- non-crystalline Y₀.₄Sc₀.₃₂Si₀.₂₈O₁.₆₄: an ML model of a learned potential volumetric mass density 4.07 g/cc